Machine-learning estimates, not calculations

cubic YZn (100) with an orthorhombic Cu3Al (100) overlayer
functional: ML-r2SCAN+rVV10
ideal work of separation: 2.7 J/m²

cubic BeTe (111)A with a hexagonal Ru (0001) overlayer
functional: ML-r2SCAN+rVV10
remark: this method failed a lab check: work of separation
ideal work of separation: 2.2 J/m²

cubic SnTe (111) with a rhombohedral PdCoO2 (0001) overlayer
functional: ML-r2SCAN+rVV10
remark: this method failed a lab check: work of separation
ideal work of separation: 2.8 J/m²

hexagonal PbI2 (0001) [4H polytype] with a monoclinic Ba2TiO4 (001) overlayer
functional: ML-r2SCAN+rVV10
ideal work of separation: 0.3 J/m²

hexagonal Sc5Ge3 (10-10) with a tetragonal YSi2 (101) overlayer
functional: ML-r2SCAN+rVV10
ideal work of separation: 2.5 J/m²

TiO2 (101) [I41/amd] with a rhombohedral PtCoO2 (0001) overlayer
functional: ML-r2SCAN+rVV10
remark: this method failed a lab check: work of separation
ideal work of separation: 2.4 J/m²

cubic Al (111) with a hexagonal YCo5 (10-10) overlayer
functional: ML-r2SCAN+rVV10
ideal work of separation: 4 J/m²

interface between Ca (001) and lithium niobate-structured LiNbO3 (11−20)
functional: ML-r2SCAN+rVV10
remark: this method failed a lab check: a work of adhesion's change between two substrates
ideal work of separation: 1.7 J/m²